Machine-learning estimates, not calculations

ML-estimated DFT-HSE06 predicts that Pd on Si's site next to interstitial Ni in diamond cubic Si (space group Fd-3m) has a binding energy (positive if they attract) (Pd_Si(0) + Ni_i(0) → Pd_Si–Ni_i(0)) of 0.5 eV.